Ti4GeGaCo2 [Pmmm], (100) surface
functional: ML-r2SCAN meta-GGA
surface formation energy: 1.93 J m-2

Al0.875In0.125P/In0.125Al0.3125Ga0.5625As0.75P0.25 interface on a (001) GaAs substrate
functional: ML-HSE06 + spin-orbit coupling
remark: this method failed a lab check
conduction-band offset (In0.125Al0.3125Ga0.5625As0.75P0.25 minus In0.125Al0.875P): 0.48 eV

Cu2CdGeSe2S2 [Pmn21, no. 31]
functional: ML-r2SCANh
high-frequency dielectric constant ε_∞: 7.60

Zn2HfGeW2O12 [Pnc2]
functional: ML-r2SCAN meta-GGA
E_form: -2.34 eV per atom

InGaAs2(001)/LaTe interface
functional: ML-r2SCAN meta-GGA
interfacial energy γ: -0.05 J m-2

PbZrO3/Y0.5La0.5LuO3 interface on a (001) SrZr0.25Sn0.75O3 substrate
functional: an ML model of a dielectric-dependent hybrid + spin-orbit coupling
remark: this method failed a lab check
valence-band offset (PbZrO3 minus La0.5Y0.5LuO3): 0.23 eV

In0.8125Ga0.1875As/In0.375Al0.625As0.75P0.25 on In0.6875Ga0.3125As(001)
functional: ML-HSE06 + spin-orbit coupling
remark: this method failed a lab check
valence-band offset (In0.8125Ga0.1875As minus In0.375Al0.625As0.75P0.25): 0.30 eV

Ra2SrPt2O7 [P21/c, no. 14]
functional: ML-r2SCAN meta-GGA
static dielectric constant κ: 16.6

Bi3BrN5Cl4 [C2/c, no. 15]
functional: ML-r2SCAN+rVV10
hole effective mass: 3.7 m_e

HgBe4Te5 [I-4m2, no. 119]
functional: ML-r2SCAN meta-GGA
E_form: -0.38 eV per atom

Mg9Cr2Ag7 [Cmcm, no. 63]
functional: ML-r2SCAN meta-GGA
elastic shear modulus: 30.8 GPa

Os(0001) on top of Pd2Si(11−21)
functional: ML-r2SCAN+rVV10
remark: this method failed a lab check
interfacial cleavage energy: 4.04 J m-2

Mg(0001) (P63/mmc) on a SrSe(100) (Fm-3m) substrate
functional: ML-r2SCAN+rVV10
remark: this method failed a lab check
work of separation (WoS): 0.46 J m-2

Be3P2 [P-421m]
functional: ML-r2SCAN+rVV10
bulk modulus B_0: 99 GPa

KGe [R-3, no. 148]
functional: ML-r2SCAN+U and PBEsol+U
static dielectric constant κ: 11.8

a-HfO2–In3Ta interface, with 4.5 interfacial O atoms per nm²
functional: ML-r2SCAN meta-GGA
remark: a learned potential made the glass; this method failed a lab check
eWF: 4.41 eV

CoSi2(111)–1L-HfS2 interface
functional: ML-r2SCAN+rVV10
energy per unit area to separate the interface into unrelaxed slabs: 0.40 J m-2

CInZn3 [P-31m], (10-10) surface
functional: ML-RPBE
RPBE adsorption energy of NH: 0.48 eV

LiZn2NSe [P-62m, no. 189]
functional: ML-r2SCAN meta-GGA
electron effective mass: 0.156 m_e

film of a-Al0.6Lu0.4O1.5 on GaN
functional: ML-r2SCAN with hybrid band edges
remark: a learned potential made the glass; this method failed a lab check
conduction band offset (CBO, barrier for electrons): 2.04 eV

InP/Ga0.6875In0.3125Sb interface on a (001) InAs substrate
functional: ML-HSE06 + spin-orbit coupling
remark: this method failed a lab check
valence-band offset (InP minus In0.3125Ga0.6875Sb): -0.99 eV

amorphous Bi24As8Se58S10
functional: ML-r2SCAN meta-GGA
remark: a learned potential made the glass
DC dielectric constant: 20.7

MoSi2(110)–1L-WSi2N4 interface
functional: ML-r2SCAN+rVV10
energy per unit area to separate the interface into unrelaxed slabs: 0.37 J m-2

BaAg2SnSeS3 [P-4, no. 81]
functional: ML-r2SCAN+rVV10
hole effective mass: 0.47 m_e